Neural-network predictions for known or invented materials (not simulated directly).

We ran ML-r2SCAN+rVV10 on amorphous Sn78In13Mg6Bi3 oxide (remark: a learned potential made the glass) and found that its formation energy relative to the pure elements is -1.80 eV per atom. When amorphous Al48B33Sr16Ta3 oxide is calculated with ML-r2SCAN+rVV10 (remark: a learned potential made the glass), the formation energy relative to the pure elements is -3.04 eV per atom. When a-(GeO2)0.53(ZnO)0.47 is calculated with ML-r2SCAN+rVV10 (remark: a learned potential made the glass), the formation energy relative to the pure elements is -1.69 eV per atom. We ran ML-r2SCAN+rVV10 on amorphous Ge42Si14S44 (remark: a learned potential made the glass) and found that its formation energy relative to the pure elements is -0.24 eV per atom. When a-Ge35Sb25Te24Se16 (at.%) is calculated with ML-r2SCAN+rVV10 (remark: a learned potential made the glass), the formation energy relative to the pure elements is 0.03 eV per atom. We ran ML-r2SCAN+rVV10 on a-Al0.52Ba0.48O0.781N0.319 (remark: a learned potential made the glass) and found that its formation energy relative to the pure elements is -2.54 eV per atom. When amorphous Si72C12O10La6 at 2.199 g/cm³ is calculated with ML-r2SCAN+rVV10 (remark: a learned potential made the glass), the formation energy relative to the pure elements is -0.26 eV per atom. We ran ML-r2SCAN+rVV10 on amorphous Hf63C29Mg8 oxide (remark: a learned potential made the glass) and found that its formation energy relative to the pure elements is -3.29 eV per atom. When a-(HfO2)0.49(TiO2)0.35(ZrO2)0.16 is calculated with ML-r2SCAN+rVV10 (remark: a learned potential made the glass), the formation energy relative to the pure elements is -3.58 eV per atom. When a-Ti48C17N35 (at.%, 2.238 g/cm3) is calculated with ML-r2SCAN+rVV10 (remark: a learned potential made the glass), the formation energy relative to the pure elements is -1.27 eV per atom. When a-(Y2O3)0.288(SiO2)0.485(Nb2O5)0.144(Al2O3)0.083 is calculated with ML-r2SCAN+rVV10 (remark: a learned potential made the glass), the formation energy relative to the pure elements is -3.32 eV per atom. When a-(In2O3)0.623(MgO)0.246(Al2O3)0.132 is calculated with ML-r2SCAN+rVV10 (remark: a learned potential made the glass), the formation energy relative to the pure elements is -2.12 eV per atom. When Fe53Co20B8P19 amorphous alloy (at.%) is calculated with ML-r2SCAN (remark: a learned potential made the glass), the formation energy relative to the pure elements is -0.11 eV per atom. We ran ML-r2SCAN+rVV10 on a-Ag8Te60Se32 (at.%) (remark: a learned potential made the glass) and found that its formation energy relative to the pure elements is 0.10 eV per atom. We ran ML-r2SCAN+rVV10 on a-In82Al7Se11 (at.%) (remark: a learned potential made the glass) and found that its formation energy relative to the pure elements is -0.08 eV per atom. When a-Ag28Ge16Te28Se28 (at.%) is calculated with ML-r2SCAN+rVV10 (remark: a learned potential made the glass), the formation energy relative to the pure elements is -0.04 eV per atom. We ran ML-r2SCAN+rVV10 on a-(TeO2)0.677(HfO2)0.154(SiO2)0.144(In2O3)0.026 (remark: a learned potential made the glass) and found that its formation energy relative to the pure elements is -1.77 eV per atom. We ran ML-r2SCAN+rVV10 on a-B47H31N22 (2.618 g/cm3) (remark: a learned potential made the glass) and found that its formation energy relative to the pure elements is -0.25 eV per atom. We ran ML-r2SCAN+rVV10 on amorphous Mo42Al29Y29 oxide (remark: a learned potential made the glass) and found that its formation energy relative to the pure elements is -2.98 eV per atom. We ran ML-r2SCAN+rVV10 on a-(HfO2)0.663(Ga2O3)0.205(SnO2)0.133 (remark: a learned potential made the glass) and found that its formation energy relative to the pure elements is -2.96 eV per atom. We ran ML-r2SCAN+rVV10 on a-In46Ge16As38 (at.%) (remark: a learned potential made the glass) and found that its formation energy relative to the pure elements is -0.17 eV per atom. We ran ML-r2SCAN+rVV10 on a-B55C29H16 (3.149 g/cm3) (remark: a learned potential made the glass) and found that its formation energy relative to the pure elements is 0.36 eV per atom. We ran ML-r2SCAN+rVV10 on a-(Ta2O5)0.528(Al2O3)0.324(HfO2)0.148 (remark: a learned potential made the glass) and found that its formation energy relative to the pure elements is -3.13 eV per atom. We ran ML-r2SCAN+rVV10 on amorphous Ga9Ge10Se81 (remark: a learned potential made the glass) and found that its formation energy relative to the pure elements is -0.15 eV per atom.